## TlScMo2O8 (space group #15), Vac(Tl)^{0}, Tl-rich chemical potentials
ML-r2SCAN results
defect formation enthalpy ΔHf: 3.07 eV

## Mg2WO5 (10-1) (space group #15)
ML-r2SCAN results
oxygen adsorption energy calculated with the r²SCAN functional: 2.65 eV

## HgTiO3 (space group R3c)
ML-r2SCAN results
high-frequency dielectric constant: 7.09

## Sr2HfSb4As7Pd (space group #99)
ML-r2SCAN+rVV10 results
free-carrier plasma frequency: 4.16 eV